Estimates for ideal, clean interfaces

ML-predicted r2SCAN+rVV10 predicts that P63mc ZnS(0001)A [4H polytype] on P63/mmc WSe2(0001) has a work of separation W_sep of 0.22 J/m².
ML-predicted r2SCAN+rVV10 predicts that a film of TiRe(100) on tetragonal GeO2(100) (remark: this method failed a lab check: work of separation) has a work of separation W_sep of 2.78 J/m².
ML-predicted r2SCAN+rVV10 gives Y(0001)/Al2O3(01−12) (corundum structure) (remark: this method failed a lab check: a work of adhesion's change between two substrates) a work of separation W_sep of 1.82 J/m².
ML-predicted r2SCAN+rVV10 gives Pca21 HfO2(100) on I23 Bi12SiO20(100) a work of separation W_sep of 1.66 J/m².
ML-predicted r2SCAN+rVV10 gives a film of GdNbO4(010) on RbErO2(10-14) a work of separation W_sep of 0.93 J/m².
ML-predicted r2SCAN+rVV10 predicts that a film of MoP(10-10) on Co2MnSn(100) has a work of separation W_sep of 3.98 J/m².
ML-predicted r2SCAN+rVV10 gives a film of Ru4Si3(001) on Au(110) a work of separation W_sep of 3.05 J/m².
ML-predicted r2SCAN+rVV10 gives Pm-3m HoTl(100) on Fd-3m YIr2(111) a work of separation W_sep of 3.75 J/m².
ML-predicted r2SCAN+rVV10 predicts that a film of Ti3Ge(110) on CoGa(110) has a work of separation W_sep of 3.3 J/m².
ML-predicted r2SCAN+rVV10 gives Im-3m Ir3Ge7(110) on I4/m Nb5Te4(110) a work of separation W_sep of 1.36 J/m².
ML-predicted r2SCAN+rVV10 predicts that a film of ScPt(110) on MgAu(110) has a work of separation W_sep of 2.42 J/m².
ML-predicted r2SCAN+rVV10 predicts that a film of Ta2Si(211) on TiB2(0001) has a work of separation W_sep of 5.15 J/m².
ML-predicted r2SCAN+rVV10 gives a film of InGaN2(010) [wurtzite (10-10)] on Cu2ZnGeSe4(001) a work of separation W_sep of 1.21 J/m².
ML-predicted r2SCAN+rVV10 gives I4/m Ti5Te4(110) on Pbcn FeAl3Si2(100) a work of separation W_sep of 0.87 J/m².
ML-predicted r2SCAN+rVV10 gives R-3m Sb(0001) on P-6m2 GaSe(0001) (remark: this method failed a lab check: work of separation) a work of separation W_sep of 0.22 J/m².
ML-predicted r2SCAN+rVV10 predicts that Pm-3m HoTl(111) on P4/mmm TaRu(101) has a work of separation W_sep of 2.99 J/m².
ML-predicted r2SCAN+rVV10 predicts that a film of Cu3Au(111) on IrGe(101) has a work of separation W_sep of 2.8 J/m².
ML-predicted r2SCAN+rVV10 predicts that Fm-3m K2O(110) on Fm-3m CeO2(110) has a work of separation W_sep of 1.32 J/m².
ML-predicted r2SCAN+rVV10 gives a film of NiGe(101) on YOF(01-12) (remark: this method failed a lab check: work of separation) a work of separation W_sep of 0.82 J/m².
ML-predicted r2SCAN+rVV10 gives a film of SrBr2(110) on Bi2Se3(0001) a work of separation W_sep of 0.2 J/m².
ML-predicted r2SCAN+rVV10 gives a film of TiAl(001) on LaCuO3(01-12) a work of separation W_sep of 9.42 J/m².
ML-predicted r2SCAN+rVV10 gives a film of LiPb(11-20) on Ba2ZnN2(001) (remark: this method failed a lab check: work of separation) a work of separation W_sep of 0.68 J/m².
ML-predicted r2SCAN+rVV10 gives Pnma Sb2S3(100) on R-3m Bi2Te3(0001) a work of separation W_sep of 0.21 J/m².
ML-predicted r2SCAN+rVV10 gives a film of VIr3(110) on CrB(010) a work of separation W_sep of 5.07 J/m².